Estimates for ideal, clean interfaces

ML-predicted r2SCAN+rVV10 run on hexagonal V2AlC(0001)/cubic SnF3(100) interface (remark: this method failed a lab check: work of separation) finished: work of separation = 1.69 J/m²
ML-predicted r2SCAN+rVV10 run on orthorhombic YSi(010)/rutile IrO2(100) interface finished: work of separation = 4.97 J/m²